Values estimated by a neural network (not simulated directly)

We ran ML-r2SCAN+rVV10 on C₁₆H₁₂CuN₈ [C2/c] and found that its formation energy per atom is 0.11 eV/atom.
We ran ML-r2SCAN meta-GGA on AlC₂Hf₄N(10-10) [P6₃mc] and found that its workfunction is 3.50 eV.
We ran ML-r2SCAN, from the Fermi surface on Mn₂Pt [Pnma] and found that its ⟨ħω_p⟩ is 2.43 eV.
When Cr₄Ti(104) [Amm2] is calculated with ML-r2SCAN meta-GGA, the workfunction is 4.23 eV.